Predictions of a model fitted to DFT for known or invented materials

GaPO4 (Cmcm), neutral P vacancy, P-rich | ML-r²SCAN | defect formation energy: 12.8 eV
AgIn5Hf2(HoO3)8 (P-1), neutral O vacancy, at the O-rich extreme | ML-r²SCAN | defect formation energy: 4.2 eV
KSbTeO6 (Imma), neutral O vacancy, O-rich | ML-HSE06 | defect formation energy: 2.4 eV
B13Ge3Te12 (P-6), neutral Te vacancy, at the Te-rich extreme | ML-r²SCAN | defect formation energy: 2.6 eV
Ag2ZnIn2S5 (Cm), neutral S vacancy, at the S-rich extreme | ML-r²SCAN+rVV10 | defect formation energy: 1.6 eV
Cs2NaInP2 (Ibam), neutral Na vacancy, Na-rich | ML-r²SCAN+rVV10 | defect formation energy: 2.1 eV
Sc3SiTe2 (Cmcm), neutral Si vacancy, at the Si-rich extreme | ML-r²SCAN | defect formation energy: 2.9 eV
RbMgAlP2 (P2/c), neutral P vacancy, P-rich | ML-r²SCAN+rVV10 | defect formation energy: 3.8 eV
Y4Nb5Mo16N15 (Pmc21), neutral N vacancy, at the N-rich extreme | ML-r²SCAN | defect formation energy: 1.8 eV
Hf5Be2As3 (R-3m), neutral As vacancy, at the As-rich extreme | ML-r²SCAN | defect formation energy: 4.3 eV
Y3Zn8CoB (P4/mbm), neutral Y vacancy, Y-rich | ML-r²SCAN | defect formation energy: 3.1 eV
TiCoRhAl (F-43m), neutral Ti vacancy, at the Ti-rich extreme | ML-r²SCAN | defect formation energy: 3.2 eV
Mg4Cu2In5 (P2/m), neutral Cu vacancy, at the Cu-rich extreme | ML-r²SCAN | defect formation energy: 0.2 eV
LaAg (Cmcm), neutral Ag vacancy, at the Ag-rich extreme | ML-r²SCAN | defect formation energy: 1.0 eV
Ca4GeTe2 (Cc), neutral Te vacancy, at the Te-rich extreme | ML-r²SCAN | defect formation energy: 4.3 eV
CuAl3Bi2Te2 (P-4m2), neutral Cu vacancy, at the Cu-rich extreme | ML-r²SCAN+rVV10 | defect formation energy: 0.1 eV
Sr2PdC6H3 (P-3c1), neutral C vacancy, at the C-rich extreme | ML-r²SCAN+rVV10 | defect formation energy: 1.8 eV
EuMnPO (Pmc21), neutral O vacancy, at the O-rich extreme | ML-r²SCAN | defect formation energy: 5.6 eV
HgBe2Se3 (Cc), neutral Be vacancy, at the Be-rich extreme | ML-r²SCAN+rVV10 | defect formation energy: 3.5 eV
copper metasilicate (Pmma), neutral Si vacancy, at the Si-rich extreme | ML-r²SCAN+rVV10 | defect formation energy: 12.1 eV
MgNiP2O7 (P21/c), neutral O vacancy, O-rich | ML-r²SCAN+U | defect formation energy: 4.8 eV
CaNi3 (P63/mmc), neutral Ni vacancy, at the Ni-rich extreme | ML-r²SCAN | defect formation energy: 0.7 eV
Pb2Gd2O5 (P-1), neutral O vacancy, at the O-rich extreme | ML-r²SCAN | defect formation energy: 4.2 eV
Ag3SbSe4 (C2/m), neutral Se vacancy, at the Se-rich extreme | ML-r²SCAN+rVV10 | defect formation energy: 0.7 eV